According to ML-GW (G₀W₀@r²SCAN), Ag2Cl4In3Al3O12 (space group C2/m) has an estimated energy gap of 3.34 eV.